According to ML-r2SCAN, Cd3Pt on amorphous Al2O3 (remark: a learned potential made the glass) has an unrelaxed work of separation of 0.73 J/m².

At the ML-r2SCAN level, crystalline W3Zr on amorphous HfSiO4 with 7 O/nm² between them (remark: a learned potential made the glass) shows an unrelaxed work of separation of 1.78 J/m².

At the ML-r2SCAN level, largely disordered TiTl on amorphous HfO2 with 2 O/nm² between them (remark: a learned potential made the glass) shows an unrelaxed work of separation of 2.92 J/m².

At the ML-r2SCAN level, a film of Pb₃Cd on a-ZrO₂, interfacial oxygen 7 nm⁻² (remark: a learned potential made the glass) shows an unrelaxed work of separation of 2.98 J/m².

At the ML-r2SCAN level, a film of crystalline Nb₃Ca on a-Al₂O₃, interfacial oxygen 4.5 nm⁻² (remark: a learned potential made the glass) shows an unrelaxed work of separation of 2.61 J/m².

According to ML-r2SCAN, a film of crystalline ZrAgC₂ on a-ZrO₂ (remark: a learned potential made the glass) has an unrelaxed work of separation of 2.16 J/m².

According to ML-r2SCAN, LaBa on amorphous HfO2 (remark: a learned potential made the glass) has an unrelaxed work of separation of 2.52 J/m².

According to ML-r2SCAN, Hf3W on amorphous HfSiO4 (remark: a learned potential made the glass) has an unrelaxed work of separation of 2.94 J/m².

At the ML-r2SCAN level, IrZr on amorphous Al2O3 (remark: a learned potential made the glass) shows an unrelaxed work of separation of 2.96 J/m².

At the ML-r2SCAN level, crystalline WZrC2 on amorphous HfO2 (remark: a learned potential made the glass) shows an unrelaxed work of separation of 1.85 J/m².

According to ML-r2SCAN, a film of V₃Ta on a-HfO₂, interfacial oxygen 4.5 nm⁻² (remark: a learned potential made the glass) has an unrelaxed work of separation of 3.43 J/m².

According to ML-r2SCAN, a film of crystalline Tl₃TiN₄ on a-HfO₂ (remark: a learned potential made the glass) has an unrelaxed work of separation of 1.49 J/m².